Machine-learning estimates for possibly hypothetical materials (not first-principles results):

## SrHfO₃–La₀.₅Bi₀.₅LuO₃ heterointerface, (001) orientation, at the in-plane lattice constant of Sr₀.₅Pb₀.₅Sn₀.₅Ti₀.₅O₃
an ML model of a dielectric-dependent hybrid + SOC results
remark: this method failed a lab check
band offset CBM(La₀.₅Bi₀.₅LuO₃) − CBM(SrHfO₃): -1.09 eV

## LaScO₃–NaNb₀.₇₅Sb₀.₂₅O₃ heterointerface, (001) orientation, at the in-plane lattice constant of YAlO₃
an ML model of a dielectric-dependent hybrid + SOC results
remark: this method failed a lab check
band offset CBM(NaNb₀.₇₅Sb₀.₂₅O₃) − CBM(LaScO₃): -2.77 eV

## β-Al₁.₅In₀.₂₅Ga₀.₂₅O₃–β-AlIn₀.₂₅Ga₀.₇₅O₃ heterointerface, (010) orientation, at the in-plane lattice constant of β-AlGaO₃
an ML model of a dielectric-dependent hybrid + SOC results
remark: this method failed a lab check
band offset CBM(β-AlIn₀.₂₅Ga₀.₇₅O₃) − CBM(β-Al₁.₅In₀.₂₅Ga₀.₂₅O₃): -0.37 eV

## β-Al₁.₂₅Ga₀.₇₅O₃–β-Al₀.₇₅Ga₁.₂₅O₃ heterointerface, (010) orientation, at the in-plane lattice constant of β-Al₀.₂₅Ga₁.₇₅O₃
an ML model of a dielectric-dependent hybrid + SOC results
remark: this method failed a lab check
band offset CBM(β-Al₀.₇₅Ga₁.₂₅O₃) − CBM(β-Al₁.₂₅Ga₀.₇₅O₃): -0.53 eV

## K₀.₅Na₀.₅TaO₃–SrSn₀.₂₅Ti₀.₇₅O₃ heterointerface, (001) orientation, at the in-plane lattice constant of LaInO₃
an ML model of a dielectric-dependent hybrid + SOC results
remark: this method failed a lab check
band offset CBM(SrSn₀.₂₅Ti₀.₇₅O₃) − CBM(K₀.₅Na₀.₅TaO₃): -0.05 eV

## CaHfO₃–SrSnO₃ heterointerface, (001) orientation, at the in-plane lattice constant of KNbO₃
an ML model of a dielectric-dependent hybrid + SOC results
remark: this method failed a lab check
band offset CBM(SrSnO₃) − CBM(CaHfO₃): -2.50 eV

## SrTiO₃–Ba₀.₅Sr₀.₅TiO₃ heterointerface, (001) orientation, at the in-plane lattice constant of BiAl₀.₇₅Sc₀.₂₅O₃
an ML model of a dielectric-dependent hybrid + SOC results
remark: this method failed a lab check
band offset CBM(Ba₀.₅Sr₀.₅TiO₃) − CBM(SrTiO₃): -0.15 eV

## YScO₃–CaTiO₃ heterointerface, (001) orientation, at the in-plane lattice constant of LaInO₃
an ML model of a dielectric-dependent hybrid + SOC results
remark: this method failed a lab check
band offset CBM(CaTiO₃) − CBM(YScO₃): -2.63 eV